Machine-learning estimates, not calculations

## α-SnO (space group P4/nmm), In on Sn's site next to interstitial Na
surrogate HSE results
association energy (neutral pair from neutral constituents, energy released on pairing): 0.92 eV

## monoclinic HfO2 (space group P21/c), Ta on Hf's site next to Ti on Hf's site
ML-predicted HSE results
association energy (Ta_Hf^-1 + Ti_Hf^-1 → (Ta_Hf–Ti_Hf)^-2, energy released on pairing): 0.01 eV

## SiC (space group P63mc), vanadium migration by the vacancy mechanism, 4H, on Si's site, paired with a vacancy of Si, charge 0
estimated HSE results
migration barrier: 5.47 eV

## zinc-blende GaAs (space group F-43m), interstitial K next to interstitial Li
surrogate HSE results
association energy (p-type limit, E_F = E_v, energy released on pairing): -0.24 eV

## quartz (silicon(IV) oxide) (space group P3_221, No. 154), defect pair of the K interstitial and the vanadium interstitial
surrogate HSE results
remark: shallow levels aren't counted
(-1/0) CTL above the VBM: 7.38 eV

## h-boron nitride, defect pair of a Sc-for-B substitution and a B vacancy
ML-HSE results
association energy (neutral pair from neutral constituents, energy released on pairing): 3 eV

## beta-Si3N4 (space group P63/m), Al on Si's site next to Nb on Si's site
surrogate HSE results
remark: shallow levels aren't counted
(0/+1) CTL above the VBM: 0.03 eV

## zinc-blende AlAs (space group F-43m), Na on Al's site next to interstitial Fe
ML-estimated HSE results
association energy (p-type limit, E_F = E_v, energy released on pairing): 0.85 eV

## theta-aluminum(III) oxide, defect pair of a Si-for-O substitution and a Te-for-O substitution
surrogate HSE results
association energy (neutral pair from neutral constituents, energy released on pairing): 1.31 eV

## m-zirconium(IV) oxide, defect pair of a C-for-Zr substitution and a Ge-for-Zr substitution
ML-HSE results
remark: shallow levels aren't counted
(-4/-2) CTL below the CBM: 0.75 eV

## zircon-type hafnium(IV) silicate, Br–vacancy pair moving on the O sublattice, q=+3
surrogate HSE results
migration barrier: 2.94 eV

## germanium (Ge), defect pair of a substitutional Cl dopant and the F interstitial
estimated HSE results
association energy (Cl_Ge^+1 + F_i^-1 → (Cl_Ge–F_i)^0, energy released on pairing): 1.15 eV

## GaSb (space group F-43m), Nb migration by the interstitial mechanism, zinc-blende, charge 0
surrogate r²SCAN results
migration barrier: 1.34 eV

## ZnS (space group F-43m), F migration by the interstitial mechanism, zinc-blende, charge -1
estimated HSE results
migration barrier: 1.13 eV

## zinc monoxide (ZnO), defect pair of a Re-for-Zn substitution and a Sb-for-Zn substitution
surrogate HSE results
remark: shallow levels aren't counted
(+2/+3) CTL above the VBM: 1.39 eV

## tungstenite (tungsten(IV) sulfide) (space group P6_3/mmc, No. 194), defect pair of a K-for-W substitution and a native S interstitial
surrogate HSE results
remark: shallow levels aren't counted
(-1/0) CTL above the VBM: 0.41 eV

## zinc-blende SiGe (space group F-43m), Sn on Ge's site next to vanadium (V, which isn't a vacancy) on Si's site, an ordered alloy
ML-HSE results
remark: shallow levels aren't counted
(0/+1) CTL above the VBM: 0.21 eV

## 2H-MoS2 (space group P63/mmc), Nb on Mo's site next to Re on Mo's site
ML-estimated HSE results
association energy (neutral pair from neutral constituents, energy released on pairing): 1.35 eV

## InP (space group F-43m), W migration by the vacancy mechanism, zinc-blende, on In's site, paired with a vacancy of In, charge 0
surrogate r²SCAN results
migration barrier: 2.21 eV

## diamond cubic Si (space group Fd-3m), Ag on Si's site next to interstitial Cu
estimated HSE results
remark: shallow levels aren't counted
(0/+1) CTL above the VBM: 0.41 eV

## gallium mononitride (GaN), defect pair of a Hf-for-Ga substitution and a Ta-for-Ga substitution
estimated HSE results
remark: shallow levels aren't counted
(+2/+3) CTL above the VBM: 1.95 eV

## 2H-tungsten(IV) selenide, defect pair of a Si-for-W substitution and the C interstitial
estimated HSE results
remark: shallow levels aren't counted
(0/+1) CTL below the CBM: 1.43 eV

## indium gallium zinc oxide (InGaZnO4) (space group P2/m, No. 10), defect pair of a Ti-for-Zn substitution and the K interstitial, atomically ordered alloy
ML-HSE results
association energy (Ti_Zn^+2 + K_i^+1 → (Ti_Zn–K_i)^+3, energy released on pairing): -0.66 eV

## hafnium zirconate (HfZrO4) (space group Pc, No. 7), defect pair of a Ge-for-Zr substitution and a K-for-Zr substitution, atomically ordered alloy
ML-predicted HSE results
association energy (neutral pair from neutral constituents, energy released on pairing): 1.22 eV

## wurtzite beryllium monoxide (space group P6_3mc, No. 186), defect pair of a N-for-O substitution and a Si-for-O substitution
surrogate HSE results
association energy (neutral pair from neutral constituents, energy released on pairing): 2.48 eV

## La2O3 (space group P-3m1), Ag migration by the vacancy mechanism, hexagonal, on La's site, paired with a vacancy of La, charge -4
surrogate r²SCAN results
migration barrier: 1.61 eV

## cubic BAs (space group F-43m), Ca on B's site next to a vacancy of B
surrogate HSE results
association energy (Ca_B^+1 + V_B^0 → (Ca_B–V_B)^+1, energy released on pairing): 1.84 eV

## anatase titanium(IV) oxide, defect pair of a C-for-O substitution and the Cl interstitial
estimated HSE results
association energy (C_O^+1 + Cl_i^0 → (C_O–Cl_i)^+1, energy released on pairing): 1.02 eV

## diamond (carbon), defect pair of a substitutional Br dopant and the Na interstitial
ML-estimated HSE results
association energy (Br_C^-1 + Na_i^+1 + 2 e⁻ → (Br_C–Na_i)^-2, energy released on pairing): 2.95 eV

## aluminium nitride (AlN), defect pair of a Te-for-N substitution and the O interstitial
ML-estimated HSE results
remark: shallow levels aren't counted
(+1/+2) CTL above the VBM: 0.94 eV

## monoclinic gallium sesquioxide, defect pair of a Zn-for-Ga substitution and a native O interstitial
ML-HSE results
remark: shallow levels aren't counted
(0/+1) CTL above the VBM: 0.8 eV

## gallium monophosphide (GaP), As_i migration, q=-1
ML-predicted r²SCAN results
migration barrier: 0.86 eV